ML-r2SCAN predicts that triclinic CsSbTe₂ (P-1, #2) has a r2SCAN high-frequency relative permittivity of 7.5.
ML-r2SCAN+rVV10 predicts that the (10-10) surface of hexagonal WC (P-6m2, #187) has a WF of 5.3 eV.
ML-r2SCAN predicts that rhombohedral Mg₁₇Hg₁₇Te₄ (R-3m, #166) has a resistivity ρ at 300 K of 36 μΩ-cm.
ML-r2SCAN gives monoclinic Sr₃Zn₄Al₂ (C2/m, #12) an intraband plasma frequency of 3.7 eV.
ML-r2SCAN+rVV10 predicts that monoclinic Np₆Si₂SbTe₃ (C2/m, #12) has a predicted band gap of 0.0 eV.
ML-r2SCAN+D3 gives amorphous As20Ge23S57 (remark: a learned potential made the glass) a formation energy E_f of -0.2 eV/atom.
ML-r2SCAN+rVV10 gives NaCaBi (P-62m) (remark: without LO-TO splitting) a highest-frequency Γ mode without LO–TO splitting of 214 cm^-1.
ML-r2SCAN with HSE06 band edges predicts that the CaGe/H-terminated diamond(001) contact (remark: this method failed a lab check) has a ΦBn of 3.4 eV.
ML-r2SCAN+U predicts that triclinic Li₂Mn₃F₈ (P-1, #2) has a me* of 0.6 mₑ.
ML-r2SCAN, quasi-harmonic to first order predicts that Ca8Sc7GaBi8Se28S4 (Cm) has an average linear CTE at 300 K (r2SCAN) of 12 ×10⁻⁶ K⁻¹.
ML-r2SCAN with HSE06's shift predicts that amorphous Fe64Na17Sr14Y5 oxide (remark: a learned potential made the glass; this method failed a lab check) has a predicted Tauc gap of 4.1 eV.
ML-r2SCAN+rVV10 predicts that trigonal YCuTe₂ (P-3m1, #164) (at 300 K) has a lattice thermal conductivity κ_pure of isotopically pure material of 2.7 W/(m K).
ML-HSE06 predicts that a hydrogen antisite on the carbon site (H_C) in orthorhombic SiH₁₂C₁₃O₅ (Amm2, #38) (remark: further charges may be stable) has a transition level ε(0/−) measured from the VBM of 2.2 eV.
ML-DD-RSH-CAM predicts that a carbon vacancy (V_C) in monoclinic Pu₂(CN₂)₃ (C2/m, #12) (remark: further charges may be stable) has a transition level ε(+/0) measured from the VBM of 1.5 eV.
ML-r2SCAN gives trigonal Hf₂Si₃BiPt₃Au₁₀ (P3m1, #156) a formation energy of -0.3 eV/atom.
ML-r2SCAN+rVV10 gives 1L PbI₂ supported on Pd(110) a work per unit area to rigidly separate the interface of 1.5 J m⁻².
ML-r2SCAN+rVV10 with HSE06 band edges gives a Gd₃GaO₆(110) [Cmc2₁]/CuAlS₂(103) [I-42d] heterostructure (remark: 4f levels left out) a VBO (Gd₃GaO₆ relative to CuAlS₂) of -2.1 eV.
ML-r2SCAN gives the (010) surface of orthorhombic Cu₅Al₂As (Pbam, #55) a *H₂O adsorption energy ΔE from r2SCAN of -0.5 eV.
ML-r2SCAN predicts that a dilute Pt solute in Au (Fm-3m) has a heat of solution with respect to the pure elemental solute of 0.0 eV.
ML-PBEsol predicts that orthorhombic Nb₂ZrNi₄Si₄ (Immm, #71) has a G of 119 GPa.
ML-DD-RSH-CAM gives a nitrogen substitutional on oxygen (N_O) in monoclinic Cs₅BiMo₄O₁₆ (C2/c, #15) (remark: further charges may be stable) a transition level ε(0/−) measured from the VBM of 3.1 eV.
ML-HSE06 with spin–orbit coupling gives the In₀.₃₁₂₅Ga₀.₆₈₇₅As₀.₃₇₅Sb₀.₆₂₅/In₀.₁₂₅Al₀.₈₇₅As₀.₁₂₅Sb₀.₈₇₅ heterojunction, (001) orientation, at the in-plane lattice constant of GaSb (remark: this method failed a lab check) a CBO (In₀.₁₂₅Al₀.₈₇₅As₀.₁₂₅Sb₀.₈₇₅ relative to In₀.₃₁₂₅Ga₀.₆₈₇₅As₀.₃₇₅Sb₀.₆₂₅) of 0.9 eV.
ML-r2SCAN with HSE06 band edges predicts that the HfZn₂/4H-SiC(000-1) contact (remark: this method failed a lab check) has a ΦBn of 1.5 eV.
an ML model of a learned potential gives glassy Ga–Si–Sb–S (6 at.% Ga, 16 at.% Si, 17 at.% Sb and 61 at.% S) a dens. of 2.9 g/cm^3.
ML-r2SCAN gives glassy Bi₀.₅₃Ti₀.₂₄Hf₀.₂₃Ox (remark: a learned potential made the glass) a static dielectric constant of 26.
ML-r2SCAN predicts that monoclinic C₁₂H₁₆OSi (P2₁, #4) has an isotopically pure average lattice thermal conductivity at 300 K (r2SCAN, BTE) of 1.3 W/(m K).
ML-r2SCAN gives the (001) surface of Ba3Mo2O7 (I4/mmm) an ionization energy of 1.3 eV.
ML-r2SCAN gives a film of Ta₃Ir on a-HfO₂ (remark: a learned potential made the glass) an unrelaxed Wad of 3.4 J m⁻².
ML-r2SCAN+rVV10 with HSE06 band edges predicts that PbF₂(110) [Fm-3m] with a LaNi₂(110) [Fd-3m] overlayer, lattice match 4 (remark: this method failed a lab check) has a ΦBn of 1.5 eV.
ML-r2SCAN predicts that monoclinic NaNdPu₂S₄ (P2/m, #10) has an intraband plasma frequency of 1.3 eV.
ML-HSE06 gives triclinic Hf₂Zn₁₀InCuS₁₆ (P-1, #2) a high-frequency relative permittivity of 5.6.
ML-r2SCAN+rVV10 predicts that glassy Hf₀.₆₈Ta₀.₂₆Sn₀.₀₆Ox (remark: a learned potential made the glass) has a ΔEf of -3.4 eV/atom.